These calculated values have been blurred a little, so none is exact

h-BN (space group P63/mmc), complex of an aluminum atom occupying a boron site and boron substituting for nitrogen
functional: approximate HSE06
defect-pair binding energy for Al_B(0) + B_N(-1) → Al_B–B_N(-1): 0.86 eV